Estimated by a model fitted to DFT

estimated r2SCAN predicts that Ta_{i} migration in ordered ferroelectric Hf0.5Zr0.5O2 (space group Pc) (q = +5) has a migration barrier of 2.46 eV.

ML-estimated HSE06 predicts that O-vacancy-assisted migration of O-site Se in θ-Al2O3 (space group C2/m) (q = 0) has a migration barrier of 4.44 eV.

ML-estimated r2SCAN predicts that Ir-vacancy-assisted migration of Ir-site Ga in Ir has a migration barrier of 2.36 eV.

ML-estimated HSE06 predicts that W_{i} migration in 3C-SiC (space group F-43m) (q = 0) has a migration barrier of 2.31 eV.

ML-predicted r2SCAN gives Zr-vacancy-assisted migration of Zr-site Nb in rock salt ZrN (space group Fm-3m) a migration barrier of 4.09 eV.

estimated HSE06 gives Te migration by the interstitial mechanism in HfSiO4 (space group I41/amd) (zircon-type, charge +2) a migration barrier of 0.71 eV.

estimated r2SCAN predicts that O-vacancy-assisted migration of O-site Cl in wurtzite BeO (space group P6_3mc) (q = +3) has a migration barrier of 2.65 eV.

ML-estimated r2SCAN gives Mo_{i} migration in Ge (q = +2) a migration barrier of 0.99 eV.

estimated HSE06 predicts that W_{i} migration in rutile SnO2 (space group P4_2/mnm) (q = +4) has a migration barrier of 1.55 eV.

surrogate r2SCAN predicts that In_{i} migration in rhombohedral LaAlO3 (space group R-3c) (q = +1) has a migration barrier of 1.18 eV.

surrogate r2SCAN predicts that S migration by the interstitial mechanism in WSe2 (space group P63/mmc) (bulk 2H, charge 0) has a migration barrier of 0.99 eV.

ML-r2SCAN predicts that Al migration by the interstitial mechanism in GaAs (space group F-43m) (zinc-blende, charge -1) has a migration barrier of 1.1 eV.

estimated r2SCAN gives Sc migration by the vacancy mechanism in ZnS (space group F-43m) (zinc-blende, on Zn's site, paired with a vacancy of Zn, charge -1) a migration barrier of 1.46 eV.

estimated r2SCAN predicts that Ta migration by the interstitial mechanism in SiGe (space group F-43m) (ordered zinc-blende, charge +2) has a migration barrier of 2.21 eV.

surrogate HSE06 predicts that Co_{i} migration in bixbyite In2O3 (space group Ia-3) (q = +1) has a migration barrier of 0.82 eV.

surrogate HSE06 gives He_{i} migration in ordered zinc blende In0.5Ga0.5As (space group P-4m2) (q = +2) a migration barrier of 0.83 eV.